Machine-learning estimates for possibly hypothetical materials

Task: estimate the ML-r2SCAN+rVV10 result for the (130) surface plane of Ni2Sc4Te (Cmcm, no. 63).
Answer: surface energy 1.17 J/m2

Task: estimate the ML-r²SCAN result for Ti3Pt7Mg4 (Cmmm).
Answer: shear modulus 68 GPa

Q: What does ML-HSE06 + SOC give for an In0.75Al0.125Ga0.125P/Zn0.4375Mg0.5625S0.1875Se0.8125 heterostructure (substrate: AlAs0.9375P0.0625(001)) (remark: this method failed a lab check)?
A: The electron barrier from the first layer into the second is 0.25 eV.

Task: estimate the ML-r2SCAN+rVV10 result for Ba6CoSSe6 (C2/m, no. 12).
Answer: electron effective mass 6.7 m_e

Task: estimate the ML-r²SCAN result for the (10-11) surface of CaHf3O7 (R-3m).
Answer: surface energy 0.93 J/m2

Q: What does ML-HSE06 give for C14H14N4S2 (P2_1/c, no. 14)?
A: The predicted band gap is 3.64 eV.

Task: estimate the ML-PBEsol + SOC result for GdNi2Sn2 (P4/nmm).
Answer: resistivity at 300 K 30.4 μΩ cm

Q: What does ML-r2SCAN+rVV10 give for v(B)^0 in B2O9S2 (C2, no. 5) (boron-rich environment)?
A: The formation energy is 10.16 eV.